In$_{2}$Ba$_{3}$Ge$_{2}$ (Immm), (123) surface; ML-r²SCAN; work function 2.89 eV
glassy SiO$_{2}$/SrO-doped HfO$_{2}$ (12 mol% SiO$_{2}$ and 9 mol% SrO); ML-r²SCAN+rVV10 (remark: a learned potential made the glass); density 8.13 g/cm3
MoVTe$_{4}$ (C2); ML-HSE06; predicted energy gap 0.07 eV
tetragonal BiOI(001) on top of tetragonal CuInS$_{2}$(101); ML-r²SCAN+rVV10 (remark: this method failed a lab check); ideal work of separation (W$_{sep}$) 0.19 J m⁻²
Al$_{6}$Cu$_{2}$Ni (I4/mmm); ML-r²SCAN; electrical resistivity at 300 K 4.7 micro-ohm cm
AlHo$_{3}$C$_{3}$ (P3m1); ML-r²SCAN; G-modulus 53 GPa
CrAlZnS$_{4}$ (Imma), at 300 K; ML-r²SCAN; κ$_{lat}$ without phonon-isotope scattering 15.8 W/m-K
TaSn$_{3}$Nd$_{3}$MnO$_{14}$ (C2/c); ML-r²SCAN; bulk elastic modulus 169 GPa
Ge8Se7S (P-1), As on S's site, in the growth that favours it most; ML-r²SCAN+rVV10 with HSE06 band edges (remark: further charges may be stable); E$_{form}$ (E$_{F}$ at midgap) 0.36 eV
amorphous P36W28La22Si14 oxide; ML-r²SCAN+rVV10 (remark: a learned potential made the glass); density 4.40 g/cm3
amorphous Ag45S21Se34; ML-r²SCAN+rVV10 (remark: a learned potential made the glass); density 6.27 g/cm3
Au$_{4}$Se$_{5}$ (Pna2$_{1}$), (110) surface; ML-r²SCAN+D4; ionization energy 5.45 eV
Sn$_{2}$PdSr$_{2}$Se$_{8}$ (C2/m); ML-GW (G0W0 from r²SCAN); predicted energy gap 1.25 eV
a-SiO$_{2}$/(Ho,Rb)O$_{x}$/a-HfO$_{2}$ (Ho:Rb = 75:25 in the interlayer); ML-r²SCAN (remark: a learned potential made the glass; this method failed a lab check; the HfO2 is largely crystalline); ΔVt -0.762 V
CuRhNi$_{4}$ (P4/mmm); ML-r²SCAN; bulk elastic modulus 213 GPa
PbK$_{2}$Si$_{3}$O$_{9}$ (P6$_{3}$/m); ML-r²SCAN; formation enthalpy -2.51 eV/atom